The numbers that follow are not calculations or measurements: all are machine-learned estimates of what the specified method would give. Some random noise has been added.

For one W atom in an interstitial position bound to a complex of one vacancy and one In on adjoining lattice sites in diamond-cubic Ge (Fd-3m), the surrogate HSE06 sequential binding energy (energy with which the preformed neutral cluster holds one further neutral interstitial) is 2.7 eV.
Evaluating the total binding energy (neutral cluster relative to all its separate neutral parts, positive if bound) for the vacancy-dopant cluster AlAs3V in diamond cubic Si (Fd-3m) with surrogate HSE06 gives 6.1 eV.
Surrogate HSE06 interstitial-to-cluster binding energy for the complex formed when one Ti atom in an interstitial position joins a vacancy with one Sn on neighbouring lattice sites in diamond cubic Si (Fd-3m) (remark: all defects neutral): 2.0 eV.
Question: For the C–Zn complex (C_Si–Zn_i) in zinc-blende Si0.5Ge0.5 (ordered alloy), what is the binding energy for neutral defects (energy cost of separating the pair) in surrogate HSE06? Answer: 1.0 eV.
As for a calcium–lithium defect pair (CaGe–LiGe) in diamond-cubic germanium, the binding energy E_b (neutral pair from neutral constituents, positive = bound) with surrogate HSE06 comes out at about 3.0 eV.
